amorphous Si24.3Ba10.4Zr3.9O51N10.4
functional: ML-r2SCAN+rVV10
remark: a learned potential made the glass
density: 3.77 g/cm^3

amorphous germanium-tellurium-selenium (29 at.% Ge, 12 at.% Te and 59 at.% Se)
functional: ML-r2SCAN+rVV10
remark: a learned potential made the glass
density: 4.34 g/cm^3